ML estimates for materials that may not exist.

compound & method & remark & work of separation W_sep [J m⁻²] \\
\hline
tetragonal tungsten monoboride (001)/orthorhombic lead zirconate (001) interface & ML-r2SCAN+rVV10 & this method failed a lab check & 1.90 \\
marcasite-type copper diselenide (010)/cubic titanium cobalt antimonide (110) interface & ML-r2SCAN+rVV10 & this method failed a lab check & 2.07 \\
cubic HfW2(100)/β-FeSi2(010) interface & ML-r2SCAN+rVV10 & this method failed a lab check & 4.87 \\
antifluorite diiridium phosphide (111)/hexagonal Ta2GaC(0001) interface & ML-r2SCAN+rVV10 & this method failed a lab check & 5.08 \\
body-centered tetragonal indium(001)/tetragonal copper aluminum disulfide (110) interface & ML-r2SCAN+rVV10 & this method failed a lab check & 0.54 \\
hexagonal niobium nitride (10-10)/cubic zinc sulfide (100) interface & ML-r2SCAN+rVV10 & this method failed a lab check & 0.66 \\
orthorhombic ScAlN2(100) [wurtzite (11-20)]/orthorhombic SrGa2Te4(010) interface & ML-r2SCAN+rVV10 & this method failed a lab check & 0.71 \\
cubic LuMg(100)/α-Al(100) interface, coincidence cell 4 & ML-r2SCAN+rVV10 & this method failed a lab check & 2.66 \\
fluorite-type PtIn2(111)/hexagonal silicon nitride (0001) interface & ML-r2SCAN+rVV10 & this method failed a lab check & 1.94 \\
orthorhombic Pd3Te2(110)/monoclinic zirconia(110) interface & ML-r2SCAN+rVV10 & this method failed a lab check & 0.91 \\
I-43d Bi4Ge3O12(110) on Pca21 ZrO2(110), fit 2 & ML-r2SCAN+rVV10 & this method failed a lab check & 1.69 \\
I41/amd YSi2(001) on F-43m AlP(100), fit 2 & ML-r2SCAN+rVV10 & this method failed a lab check & 2.07 \\